Crystal & Symmetry & Case & Method & Remark & Result \\
\hline
a-Al–Si–O–N (20 at.% Al, 17.8 at.% Si, 55.3 at.% O and 6.8 at.% N) & - & - & ML-r²SCAN+rVV10 & a learned potential made the glass & ρ 2.77 g/cc \\
PtSi(101)/Ba$_5$Ta$_4$O$_{15}$(0001) interface & - & - & ML-r²SCAN+rVV10 with HSE06 band edges & this method failed a lab check & electron Schottky barrier 1.03 eV \\
Ca2MnOsO6 & P21/c & - & ML-r²SCAN+U & - & bulk modulus K 151 GPa \\
Y6MgZn & I4/mmm & - & ML-PBEsol & - & G-modulus 26.4 GPa \\
monoclinic UAg$_2$Tl$_2$Se$_4$ & C2/m, No. 12 & (100) surface plane, from the bulk band edges & ML-HSE06 & - & ionization energy 4.66 eV \\
rhombohedral Fe$_2$LaSi & R-3m, No. 166 & (10-14) surface plane & an ML model of the study of adsorption in HSE06+D4 (starting from r²SCAN's structures) & - & ΔE$_{ads}$(CO) at the HSE06-D4 level -2.36 eV \\
junction between GaAsSb (75% Sb) and Al$_{0.5}$Ga$_{0.5}$As$_{0.8125}$Sb$_{0.1875}$, strained to GaSb (001) & - & - & ML-HSE06 + SOC & this method failed a lab check & valence-band edge of GaAs$_{0.25}$Sb$_{0.75}$ above that of Al$_{0.5}$Ga$_{0.5}$As$_{0.8125}$Sb$_{0.1875}$ 0.34 eV \\
amorphous Zn31In26Sn22Ga21 oxide & - & - & ML-r²SCAN+rVV10 & a learned potential made the glass & Young's modulus (Y) 110 GPa \\
a-Al$_{24.4}$Y$_{12.4}$Sc$_{3.2}$O$_{60}$ & - & - & an ML model of a learned potential & - & ρ 3.80 g/cc \\
Ni$_3$Ge(110)/GaAs(110) interface & - & - & ML-r²SCAN+rVV10 with HSE06 band edges & this method failed a lab check & electron Schottky barrier 0.78 eV \\
triclinic CuY$_2$Se$_4$ & P1, No. 1 & - & ML-r2SCAN & without LO-TO splitting & top zone-centre optical mode 233 cm-1 \\
orthorhombic Ag$_8$Cu$_4$Ga$_6$Ca$_3$Ba$_6$ & Amm2, No. 38 & - & ML-r2SCAN & - & intraband plasma frequency 2.60 eV \\
trigonal Al$_4$LuC$_3$N & P3m1, No. 156 & (10-13) surface plane & ML-r2SCAN & - & ionization energy 3.96 eV \\
tetragonal SnCaTl$_2$S$_4$ & I-42m, No. 121 & - & ML-r²SCAN+rVV10 & - & m$_e$* 0.53 m_e \\
orthorhombic Cs$_2$Si$_5$Sn$_2$Sb$_2$As$_2$ & Cmc2$_1$, No. 36 & (110) surface plane & ML-r2SCAN & - & E$_{surf}$ 0.41 J/m2 \\
RuAl(111)/Sr$_4$As$_2$O(001) interface & - & - & ML-r²SCAN+rVV10 with HSE06 band edges & this method failed a lab check & electron Schottky barrier 0.42 eV \\
cubic AlLaF$_6$ & Fm-3m, No. 225 & - & ML-r2SCAN & - & G-modulus 33.2 GPa \\
orthorhombic MgCaSrP$_2$ & Cmc2$_1$, No. 36 & Au interstitial & an ML model of the study of a defect (r²SCAN+rVV10, against HSE06's band edges) & further charges may be stable & E$_{form}$ (mid-gap Fermi level, growth conditions favoring the defect) 1.42 eV \\
hexagonal Pd$_4$Al$_3$Mn$_2$Ti$_2$ & P6/mmm, No. 191 & (11-22) surface plane & ML-r2SCAN & - & work function 4.23 eV \\
a-Si$_{20.3}$Ba$_{11.6}$Mg$_8$O$_{60.2}$ & - & - & ML-r2SCAN & a learned potential made the glass & ε(0) 9.0 \\
amorphous Si57Al28La15 oxide & - & - & an ML model of a learned potential & - & ρ 3.02 g/cc \\
junction between PbZrO$_3$ and Ba$_{0.5}$Sr$_{0.5}$Zr$_{0.75}$Sn$_{0.25}$O$_3$, strained to GdScO$_3$ (001) & - & - & an ML model of a dielectric-dependent hybrid + SOC & this method failed a lab check & conduction-band edge of Ba$_{0.5}$Sr$_{0.5}$Zr$_{0.75}$Sn$_{0.25}$O$_3$ above that of PbZrO$_3$ 1.39 eV \\
rhombohedral Sn$_3$Pb$_7$Au$_3$Pt$_7$Sc$_3$Zr$_7$ & R3m, No. 160 & - & ML-r²SCAN+rVV10 & - & G-modulus 55 GPa \\
cubic Zn$_3$Ni & Pm-3m, No. 221 & (111) surface plane & ML-RPBE & - & adsorption energy of atomic sulfur at the GGA-RPBE level -0.88 eV \\
orthorhombic Cu$_2$PO$_3$N & Pnma, No. 62 & (101) surface plane, from the bulk band edges & ML-r2SCAN & - & ionization energy 6.00 eV \\
rhombohedral Co$_4$Zn$_5$Y$_8$ & R3m, No. 160 & - & ML-r2SCAN & - & bulk modulus K 65 GPa \\
SrMn4O9 & P2/c & - & ML-r²SCAN+U & - & G-modulus 58 GPa \\
junction between InP and InAlAs (87.5% In), strained to GaAs (001) & - & - & ML-HSE06 + SOC & this method failed a lab check & conduction-band edge of In$_{0.875}$Al$_{0.125}$As above that of InP -0.27 eV \\
trigonal KCs$_3$Po$_2$O$_6$ & P-3m1, No. 164 & - & ML-r²SCAN+rVV10 & - & m$_e$* 1.58 m_e \\
TaAu2Zn6 & C2/m & - & ML-r2SCAN & - & formation energy per atom -0.08 eV/atom \\
a-Si$_{13.8}$Hf$_{13.5}$Al$_{7.3}$O$_{65.5}$ & - & - & ML-r²SCAN+rVV10 & a learned potential made the glass & Young's modulus (Y) 101 GPa \\
amorphous Ge52As18Se30 & - & - & ML-r²SCAN+D3 & a learned potential made the glass & per-atom formation energy -0.02 eV/atom \\